Calculated results with some random noise added

Crystal	Space group	System	Theory	Remark	Result
diamond cubic silicon	-	vanadium interstitial	approximate HSE06	-	(2+/+) charge transition level above the VBM 0.58 eV
4H-SiC	-	single Si vacancy immediately neighbouring Al on the Si sublattice	approximate HSE06	Al_Si–v_Si can rearrange into a lower defect; v_Si can rearrange into a lower defect	binding energy (attraction positive) for Al_Si(-1) + v_Si(-2) → Al_Si–v_Si(-3) -1.07 eV
monoclinic HfO2	P21/c	Y substituting for Hf and N occupying one O site on neighbouring sites	approximate HSE06	the host may rearrange around N_O–Y_Hf(+2); the host may rearrange around N_O–Y_Hf(+1)	transition level above valence band (+2/+1) 1.63 eV
Hf0.5Zr0.5O2 in hafnia's polar orthorhombic form, with Hf and Zr in alternate (001) planes	-	interstitial Ti atoms [+4]	approximate r2SCAN	The lowest form's or the saddle's largest moves, in the smaller cell and then in HSE06, add up to over 0.8 Å, so HSE06's value is less sure	hopping barrier for long-range diffusion (along [1 0 0]) 2.57 eV